Machine-learning estimates, not calculations

Q: What does ML-predicted r2SCAN+rVV10 give for MgTe (11-20)/Ar (100)?
A: The work of separation is 0.1 J/m².

Task: estimate the ML-predicted r2SCAN+rVV10 result for Nb3B2 (110)/TaIr3 (110).
Answer: work of separation 5.5 J/m²

Task: estimate the ML-predicted r2SCAN+rVV10 result for P6222 TaGe2(0001) on P-3m1 Li2CeP2(0001) (remark: this method failed a lab check: work of separation).
Answer: work of separation 1.1 J/m²

Q: What does ML-predicted r2SCAN+rVV10 give for P-421c Pd4Se(100) on P-31c Ti6O(0001)?
A: The work of separation is 5.3 J/m².